Estimates for ideal, clean interfaces

crystal, theory, remark, interfacial work of separation [J m-2]
ScGe2(010) deposited on NbB2(0001), surrogate r²SCAN+rVV10, -, 4.62
Gd2BiO2(001) deposited on MnIr(101), surrogate r²SCAN+rVV10, -, 2.93
Im-3m Nb(100) on P-3m1 SrMg2Bi2(0001), surrogate r²SCAN+rVV10, this method failed a lab check: work of separation, 2.05
Co2Al9(001) deposited on FeB(110), surrogate r²SCAN+rVV10, -, 3.5
Cmmm Nb5B6(010) on Pm-3m MgAu(110), surrogate r²SCAN+rVV10, -, 3
Hf2Si(101) deposited on NiGe(011), surrogate r²SCAN+rVV10, -, 3.08
ZrRh3(100) deposited on CrB4(100), surrogate r²SCAN+rVV10, -, 5.8
F-43m InAs(111)A on R-3m TlBiS2(0001), surrogate r²SCAN+rVV10, -, 0.29